Surrogate-model predictions

Calculations on substitutional Ca on the Ga site directly beside substitutional W on the Ga site in beta-Ga2O3 with ML-predicted HSE06 yield a binding energy (positive if they attract) (Fermi level at the conduction band's bottom) of 0.09 eV.

With ML-HSE06, we obtain for a nearest-neighbor pair of a F atom occupying a C site and an As atom occupying a C site in cubic diamond (C) a binding energy for all-neutral constituents of 5.73 eV.

With ML-HSE06, we obtain for Si on Ge's site next to interstitial C in germanium a binding energy (positive if they attract) (Si_Ge(0) + C_i(0) → Si_Ge–C_i(0)) of 0.52 eV.

Calculations on the Ga_Y substitutional defect and the Sb-on-Y substitution on neighbouring sites in bixbyite Y2O3 with ML-HSE06 yield a pair binding energy at total charge -4 of -0.29 eV.

With ML-predicted HSE06, we obtain for carbon substituting for oxygen beside barium replacing a zirconium atom in m-ZrO2 a binding energy for Ba_Zr(-2) + C_O(0) → Ba_Zr–C_O(-2) of 1.13 eV.

With surrogate HSE06, we obtain for an extra, interstitial carbon atom beside tantalum at a hafnium site in monoclinic HfO2 a fixed-charge binding energy for Ta_Hf(-1) + C_i(-2) → Ta_Hf–C_i(-3) of 0.58 eV.

Calculations on a nearest-neighbor pair of a K_i interstitial and carbon replacing an oxygen atom in HfZrO4 [Pc] (an ordered alloy) with estimated HSE06 yield a binding energy of the -3 complex of 0.17 eV.

With ML-HSE06, we obtain for the C_As substitutional defect and an extra K atom between lattice sites side by side in In0.5Ga0.5As, with In and Ga in alternate (001) planes (the real alloy is mostly random) a binding energy in the neutral charge state of 0.99 eV.

With ML-HSE06, we obtain for Al on Ge's site next to Lu on Ge's site in hexagonal GeO2 an energy released by the reaction Al_Ge(0) + Lu_Ge(0) → Al_Ge–Lu_Ge(0) of 1.05 eV.

With surrogate HSE06, we obtain for the Cl_O-Si_La pair in hexagonal La2O3 a pair binding energy at total charge -2 of 1.19 eV.

With estimated HSE06, we obtain for the nearest-neighbour pair of one Fe atom in place of a host Ti atom and one C atom in place of a host O atom in anatase TiO2 [I41/amd] a binding energy (positive if they attract) (Fermi level at mid-gap) of 1.1 eV.

Calculations on the nearest-neighbour pair of substitutional Cl on the O site and one Cd atom in place of a host Al atom in rhombohedral LaAlO3 with ML-predicted HSE06 yield a binding energy (positive if they attract) (between neutral defects) of 5.14 eV.

With ML-HSE06, we obtain for a substitutional vanadium impurity at the Si site adjacent to a substitutional Ge impurity at the Si site in 3C-carborundum a binding energy for Ge_Si^0 + vanadium_Si^0 → (Ge_Si-vanadium_Si)^0 (positive = bound) of -0.01 eV.

Calculations on a nearest-neighbor pair of a Cu_i interstitial and arsenic in place of one silicon atom in diamond cubic Si [Fd-3m] with ML-HSE06 yield a complex binding energy with E_F at the conduction band's bottom of 0.43 eV.

Calculations on a single P atom replacing Si next to one S atom in place of a host O atom in α-quartz SiO2 [P3221] with ML-estimated HSE06 yield an equilibrium binding energy at the conduction band's bottom of 1.2 eV.

With ML-estimated HSE06, we obtain for a Na_Ga substitution paired with Ti in place of one Ga atom in ZB GaAs a complex binding energy with E_F at the conduction band's bottom of 0.11 eV.

Calculations on the I_As-V_As pair in zinc-blende BAs with ML-predicted HSE06 yield a complex binding energy, I_As(+2) + v_As(-1) → I_As–v_As(+1) of 1.56 eV.

Calculations on Zr occupying one Al site as a nearest neighbour of substitutional Nb on the Al site in α-Al2O3 [R-3c] with ML-estimated HSE06 yield an equilibrium binding energy at the valence band's top of -0.71 eV.

With ML-predicted HSE06, we obtain for a single Li atom replacing Zn and a single K interstitial side by side in wurtzite ZnO [P63mc] a binding energy (positive if they attract) (between neutral defects) of 3.25 eV.

With ML-estimated HSE06, we obtain for the Na_i defect immediately neighbouring Be occupying one Mo site in 2H-MoS2 [P63/mmc] a binding energy of the pair in charge state -2 of 1.52 eV.

Calculations on the first-neighbour pair formed by substitutional Cd on the Ga site and C at an interstitial site in zinc-blende GaP [F-43m] with surrogate HSE06 yield a fixed-charge binding energy for Cd_Ga(-1) + C_i(+2) → Cd_Ga–C_i(+1) of 1.22 eV.

With surrogate HSE06, we obtain for a vacancy on the Be sublattice next to Hf substituting for Be in wurtzite BeO [P63mc] a binding energy of the complex formed via Hf_Be(+1) + v_Be(-2) → Hf_Be–v_Be(-1) of 1.91 eV.

Calculations on N substituting for Se paired with Sr replacing a W atom in 2H-WSe2 [P63/mmc] with ML-HSE06 yield a complex binding energy with E_F at the valence band's top of 0.94 eV.

Calculations on a nearest-neighbor pair of Li on the Al site and substitutional C on the Al sublattice in w-AlN with ML-predicted HSE06 yield a binding energy of the complex formed via C_Al(+1) + Li_Al(-2) → C_Al–Li_Al(-1) of 1.67 eV.

Calculations on the V_O-Li_i complex in ceria (CeO2) [Fm-3m] with ML-predicted HSE06 yield a fixed-charge binding energy (q = +3) of 0 eV.

Calculations on the As_In-Li_i complex in zinc-blende InP with ML-HSE06 yield a binding energy for all-neutral constituents of 0.38 eV.

With ML-estimated HSE06, we obtain for a nearest-neighbor pair of Te at an O site and Cl substituting for O in HfSiO4 [I41/amd] a binding energy in the neutral charge state of 0.79 eV.

Calculations on the Cd-on-Ca substitution in the first coordination shell of an interstitial Cu atom in alpha-CaF2 with ML-estimated HSE06 yield a binding energy (positive if they attract) (between neutral defects) of 0.83 eV.

With estimated HSE06, we obtain for a single Li interstitial in the first coordination shell of an extra N atom between lattice sites in zinc-blende ZnS [F-43m] an association energy for Li_i(+1) + N_i(-1) → Li_i–N_i(0) of 1.14 eV.

With ML-estimated HSE06, we obtain for Al on Ga's site next to Ca on In's site in InGaZnO4 [P2/m] (an ordered alloy) an energy gain upon Al_Ga(0) + Ca_In(+1) → Al_Ga–Ca_In(+1) of 0.02 eV.

Calculations on one I atom in place of a host O atom and C at a site normally held by N on neighbouring sites in orthorhombic Si2N2O with estimated HSE06 yield a complex binding energy for total charge +1 of 0.35 eV.